Machine-learning estimates, not calculations

compound; case; functional; remark; result
monoclinic Ga2O3; Cu on the Ga site next to a N_O substitution; ML-predicted HSE06; shallow levels aren't counted; 0/-1 level, VBM-referenced 2.31 eV
rutile TiO2; B on Ti's site next to Si on Ti's site; estimated HSE06; shallow levels aren't counted; thermodynamic charge transition level (+1/0) from the valence band 0.56 eV